# Estimates from a network trained on simulations for possibly hypothetical materials

an ML model of the study of adsorption in HSE06 (starting from r2SCAN's structures) run on BiPd8Sc8Sn7 (space group P4mm, no. 99), (115) face finished: N adsorption energy (HSE06) = -0.92 eV
ML-RPBE run on AsBaNi (space group P-6m2, no. 187), (10-11) face finished: RPBE ΔE_ads(*H) = -0.38 eV
ML-RPBE run on As4LaTh3 (space group Pm-3m, no. 221), (110) face finished: RPBE ΔE_ads(*Cl) = -2.34 eV
an ML model of the study of adsorption in HSE06+D4 (starting from r2SCAN's structures) run on Mo2N3Na (space group P63/mmc, no. 194), (10-12) face finished: O adsorption energy (HSE06+D4) = -1.30 eV
ML-r2SCAN meta-GGA run on Ca3Cu4Ge4 (space group Immm, no. 71), (121) face finished: E_ads(O) from r2SCAN = -1.08 eV
an ML model of the study of adsorption in HSE06+D4 (starting from r2SCAN's structures) run on MgO8Sb2Zn2 (space group P-1, no. 2), (010) face finished: OH adsorption energy (HSE06+D4) = 2.00 eV
an ML model of the study of adsorption in HSE06 (starting from r2SCAN's structures) run on In4O9Pr2 (space group Pbam, no. 55), (001) face finished: NH3 adsorption energy (HSE06) = -1.00 eV
an ML model of the study of adsorption in HSE06 (starting from r2SCAN's structures) run on MoZn3 (space group P63/mmc), (0001) surface finished: H2O adsorption energy (HSE06) = -0.55 eV